# Approximate values from a learned model (not calculations)

ML-r2SCAN run on CaGaIrO₆ (P312) finished: vibrational contribution to the free energy at 50 K = 66 meV/atom